# Neural-network predictions for possibly hypothetical materials (not simulated directly)

Sc$_{5}$ZnGa$_{4}$ in P4/mmm, tetragonal | ML-r2SCAN | compression modulus 84 GPa
MnC2O4 in C2/c, No. 15 | ML-r2SCAN and r2SCAN+rVV10 | static dielectric constant ε$_{0}$ 7
Ta$_{3}$ZnO$_{2}$ in P6$_{3}$/mmc, hexagonal | ML-r2SCAN | plasma frequency 3.5 eV
bilayer InGeSe3 | ML-r2SCAN+rVV10 (remark: this method failed a lab check) | work of separation W$_{sep}$ 0.26 J/m^2